These calculated values have been blurred a little, so none is exact.

For monolayer WTeS stacked on monolayer MoSi2N4, we find the approximate r2SCAN+rVV10 with HSE06 band edges conduction-band edge of WTeS above that of MoSi2N4 to be -0.92 eV.
The value we adopt for the approximate r2SCAN+rVV10 with HSE06 band edges conduction-band edge of InOBr above that of GaS of monolayer indium oxybromide stacked on monolayer gallium(II) sulfide is about -0.80 eV.
The approximate r2SCAN+rVV10 with HSE06 band edges functional places the conduction-band edge of GeSe above that of SnSe2 for monolayer germanium selenide stacked on monolayer tin diselenide (remark: unreliable, as it has next to no gap) at 0.66 eV.
Our approximate r2SCAN+rVV10 with HSE06 band edges estimate of the conduction-band edge of GaS above that of ZrNCl for monolayer gallium(II) sulfide stacked on monolayer zirconium nitride chloride is about 1.0 eV.
